Machine-learning estimates, not calculations

ML-predicted DFT-HSE06 gives P on O's site next to interstitial H in hexagonal La2O3 [P-3m1] a binding energy Eb for P_O⁷⁺ + Hᵢ¹⁺ → (P_O-Hᵢ)⁸⁺ (positive means attraction) of -0.84 eV.